Crystal; Symmetry; Method; Electronic contribution to the dielectric constant
Ra3Cu3Si2Ge4O18; P3c1; ML-r²SCAN and HSE06; 3.14